Approximate values from a learned model for materials that may not exist

Task: estimate the ML-r²SCAN+U+rVV10 result for GaTl$_2$Li$_3$O$_6$ in I-42d.
Answer: phonon free energy at 200 K 48.3 meV/atom